Approximate values: calculated results with some random noise added.

The entry for crystalline AgCu on amorphous HfO<sub>2</sub> (remark: a learned potential made the glass) records the approximate r2SCAN unrelaxed W<sub>ad</sub> as about 0.56 J/m².
In approximate HSE06, the E<sub>bind</sub> (neutral pair from neutral constituents, > 0 is attractive) associated with a defect pair of a calcium atom occupying an aluminum lattice site and a silicon atom occupying an aluminum lattice site in sapphire (Al<sub>2</sub>O<sub>3</sub>) is about 7.5 eV.
For a defect pair of hydrogen in an interstitial position and oxygen in an interstitial position in zinc-blende SiGe (F-43m, modeled as an ordered alloy), the approximate r2SCAN metastable trap level E<sub>t</sub> − E<sub>v</sub> (0/1-) is about 0.10 eV.
Approximate HSE06 | a defect pair of antisite silicon on the hafnium sublattice and hydrogen in an interstitial position in HfSiO<sub>4</sub> (I4<sub>1</sub>/amd) | E<sub>bind</sub> (neutral pair from neutral constituents, > 0 is attractive) | 2.75 eV
The approximate r2SCAN data give the migration energy (E<sub>m</sub>) for three-dimensional transport for Cl<sub>i</sub> migration in zinc-blende ZnSe (singly positive) as 0.35 eV.
For Sb substituting for Si in plane 2 (site 1, 4 Si neighbors) at the a-Ti<sub>0.50</sub>Si<sub>0.50</sub>/Si interface, sample 15, the bulk-to-site segregation energy at the approximate HSE06+SOC level of theory is about -0.21 eV.
Result for Co<sub>i</sub> migration in wurtzite BeO (singly positive, unpaired electrons: 2), approximate HSE06 level, migration energy in the (0 0 1) plane: about 1.07 eV.
Note on C migration by the interstitial mechanism in ZrO2 (P21/c, monoclinic, charge +4): upper-bound migration barrier for 2D percolation within the (1 0 0) plane with approximate r2SCAN is 1.34 eV.
Within approximate HSE06, the E<sub>bind</sub> (n-type limit, E<sub>F</sub> = E<sub>c</sub>, > 0 is attractive) for a defect pair of zinc at a substitutional site and cobalt in an interstitial position in diamond cubic Si (Fd-3m) comes to 1.57 eV.
Next is the interface of InP with In<sub>0.625</sub>Al<sub>0.25</sub>Ga<sub>0.125</sub>As, (001) orientation, at the in-plane lattice constant of InP, where approximate HSE06+SOC puts the conduction-band offset (In<sub>0.625</sub>Al<sub>0.25</sub>Ga<sub>0.125</sub>As minus InP) at 0.1 eV.
Turning to As- or P-site Se at the In<sub>0.5</sub>Al<sub>0.5</sub>As-on-InP(001) interface (0.72×10¹⁴ cm⁻²), the approximate r2SCAN segregation energy from bulk InP amounts to about 0.0 eV.
With approximate HSE06, the E<sub>bind</sub> (neutral pair from neutral constituents, > 0 is attractive) for a defect pair of a scandium atom occupying a gallium lattice site and a gallium self-interstitial in wurtzite GaN (P6<sub>3</sub>mc) (remark: the host may rearrange around Sc_Ga–Ga_i(0)) is -0.2 eV.
For an antifluorite K<sub>2</sub>S(111)/tetragonal Ba<sub>2</sub>PbO<sub>4</sub>(001) junction, approximate r2SCAN+rVV10 with HSE06 band edges gives the valence-band offset (K<sub>2</sub>S minus Ba<sub>2</sub>PbO<sub>4</sub>) as about 0.5 eV.
In the case of Be on B's site next to Si on B's site in h-BN (P63/mmc), the E<sub>bind</sub> (neutral pair from neutral constituents, > 0 is attractive) from approximate HSE06 is about 3.66 eV.
For As- or P-site Sb at the In<sub>0.5</sub>Al<sub>0.5</sub>As-on-InP(001) interface (0.72×10¹⁴ cm⁻²), approximate r2SCAN gives the segregation energy from bulk InP as 0.0 eV.
Here the work per unit area to rigidly separate the interface for monolayer HfSe2 on TiSe2 is given by approximate r2SCAN+rVV10 as 0.1 J/m².
Property: lowest calculated energy vs. the NN pair (charge 0, separation 4.11 Å); system: a defect pair of a germanium atom occupying an indium lattice site and a nitrogen atom occupying an oxygen lattice site in bixbyite In<sub>2</sub>O<sub>3</sub>; approximate r2SCAN value: about 0.05 eV.
For the migration barrier E<sub>m</sub> in the [0 1 0] direction for Mg<sub>i</sub> migration in θ-Al<sub>2</sub>O<sub>3</sub> (doubly positive), the approximate HSE06 value is 0.66 eV.
